crystal	symmetry	system	functional	work function [eV]
ordered Mg0.5Zn2.5Pt	Immm	(010) slab	ML-DFT (r2SCAN)	4.2